- bilayer TaI2Br2: ML-r2SCAN+rVV10 (remark: this method failed a lab check) work of separation 0.210 J/m²
- bilayer NbS3: ML-r2SCAN+rVV10 (remark: this method failed a lab check) work of separation 0.337 J/m²
- bilayer BaSrF4: ML-r2SCAN+rVV10 (remark: this method failed a lab check) work of separation 0.349 J/m²
- bilayer Lu2TeS2: ML-r2SCAN+rVV10 (remark: this method failed a lab check) work of separation 0.294 J/m²